ML-r²SCAN+U predicts that tetragonal Fe3Co6OF17 [I4/m] has a universal anisotropy index A^U of 1.34.